Task: estimate the ML-r²SCAN+rVV10 result for amorphous Pb51W49 oxide (remark: a learned potential made the glass).
Answer: Young's modulus 33.2 GPa

Q: What does ML-DFT (r2SCAN) give for Ti2Nb5Ni9W2 in R-3m?
A: The predicted band gap is 0.00 eV.

Task: estimate the ML-r²SCAN with hybrid band edges result for amorphous Ga0.6Mg0.4O1.3 on GaSb (remark: a learned potential made the glass; this method failed a lab check).
Answer: electron barrier 0.66 eV

Task: estimate the ML-HSE06 + spin-orbit coupling result for the junction between GaAs and Al0.25In0.75P, pseudomorphic on GaSb(001) (remark: this method failed a lab check).
Answer: electron barrier from the first layer into the second 0.55 eV

Task: estimate the ML-r²SCAN with hybrid band edges result for an amorphous Si0.5Ga0.5O1.27N0.32 gate dielectric on Si3Ge (remark: a learned potential made the glass; this method failed a lab check).
Answer: electron barrier 1.06 eV

Q: What does ML-r²SCAN+rVV10 give for Sr4SnTe5(110) surface in I4?
A: The surface energy is 0.48 J/m².

Q: What does ML-DFT (r2SCAN) give for SnAs2S4 in P1?
A: The electronic permittivity by r2SCAN is 8.3.

Q: What does ML-r²SCAN and r²SCAN+rVV10 give for Pb26NiS27 in R3m?
A: The static dielectric constant is 99.

Task: estimate the ML-DFT (PBEsol) result for Sc3IrGa5 in P-62m.
Answer: resistivity at 300 K 32.9 μΩ cm

Q: What does ML-r²SCAN+rVV10 give for a neutral vacant sulfur site in Ba6Bi2PS in P21/c (S-rich growth conditions)?
A: The formation energy is 5.10 eV.

Q: What does ML-DFT (r2SCAN) give for Ca3AgGa(021) surface in Cmcm?
A: The surface energy is 0.64 J/m².

Q: What does ML-r²SCAN with HSE06 band edges give for Ca on Zn's site in ZnMg3Te4 in P-43m (remark: further charges may be stable)?
A: The transition level above valence band (0/-1) is 3.05 eV.